Task: estimate the ML-r2SCAN+rVV10 result for amorphous Ge37As15Se48 (remark: a learned potential made the glass).
Answer: Young's modulus E 25.9 GPa

Q: What does ML-r2SCAN+rVV10 give for a-Hf₀.₅₈Si₀.₁₈Sr₀.₁₄Zr₀.₁O₁.₈₆ (remark: a learned potential made the glass)?
A: The Young's modulus E is 111 GPa.

Q: What does ML-r2SCAN+rVV10 give for a-Se₀.₆₄S₀.₂₈Ga₀.₀₈ (remark: a learned potential made the glass)?
A: The Young's modulus E is 13.0 GPa.

Q: What does ML-r2SCAN+rVV10 give for a-Se₀.₆₁As₀.₂₉Si₀.₁ (remark: a learned potential made the glass)?
A: The Young's modulus E is 13.6 GPa.